Estimates, from a fitted model

ML-estimated band gap energy [electron volts]
Bi2GaO4F is 3.07
Na2SnAgSe4 is 1.68
AgCuZr0.9P0.1S3 is 1.55
ZnTbCuSe3 is 1.75
barium terbium chloride Ba2TbCl7 is 6.69
lithium lanthanum phosphide Li3La3P4 is 0.77
Li2B2.76La0.24PO8 is 7.64
Li2Ge3PdS8 is 2.15
Rb1.88K0.12CdSe2O6 is 4.74
InN0.5P0.5 is 0.74
Ba7Li2P12Pb1.8Sr0.2O40 is 5.37
Ge0.32Pb0.68Se is 0.37
magnesium cobalt telluride Mg2Co3Te5 is 0.54
cadmium silver telluride Cd0.97Ag0.03Te is 1.48
cadmium indium silver selenide Cd2In3Ag3Se8 is 1.31
LiSb2 is 0.60